Estimated by a model fitted to DFT

We ran surrogate hybrid DFT (HSE06) on Cl on a lattice site neighboring Cr at an interstitial site in carbon (Fd-3m, no. 227) (remark: shallow levels aren't counted) and found that its (+3/+2) CTL above the VBM is 0.72 eV.
When an I-for-O substitution neighboring a W-for-Sc substitution in C-type scandium(III) oxide is calculated with ML-hybrid DFT (HSE06), the Eb (isolated defects minus complex) for (I_O–W_Sc)⁺² formed from I_O⁺¹ + W_Sc⁺¹ is 0.32 eV.